| compound | method | remark | threshold voltage shift [V] |
|---|---|---|---|
| (Y,Tc)O_x-inserted amorphous SiO2/HfO2 (inserted cations: 75% Y, 25% Tc) | ML-r2SCAN meta-GGA | a learned potential made the glass; this method failed a lab check; the HfO2 is largely crystalline | -0.362 |
| (Ra,Mo)O_x-inserted amorphous SiO2/HfO2 (inserted cations: 75% Ra, 25% Mo) | ML-r2SCAN meta-GGA | a learned potential made the glass; this method failed a lab check; the HfO2 is largely crystalline | -1.029 |
| (Ga,Eu)O_x-inserted amorphous SiO2/HfO2 (inserted cations: 75% Ga, 25% Eu) | ML-r2SCAN meta-GGA | a learned potential made the glass; this method failed a lab check; the HfO2 is largely crystalline | -0.046 |
| (Ti,Ca)O_x-inserted amorphous SiO2/HfO2 (inserted cations: 75% Ti, 25% Ca) | ML-r2SCAN meta-GGA | a learned potential made the glass; this method failed a lab check; the HfO2 is largely crystalline | -0.266 |